Estimated by a model fitted to DFT

According to ML-predicted r²SCAN+rVV10, a ScRh3 (111)/Ti3Al (10-10) junction has a work of separation of 5.2 J/m².
According to ML-predicted r²SCAN+rVV10, a Co2MnSn (100)/RbDyO2 (0001) junction (remark: this method failed a lab check: work of separation) has a work of separation of 0.5 J/m².
According to ML-predicted r²SCAN+rVV10, the interface between K (110) and Y-terminated YB2 (11−21) (remark: this method has passed no lab check, and failed one on pairs that react) has a work of separation of 0.6 J/m².
According to ML-predicted r²SCAN+rVV10, a Co2FeAl (100)/tetragonal ZrO2 (001) junction (remark: this method failed a lab check: work of separation) has a work of separation of 1.8 J/m².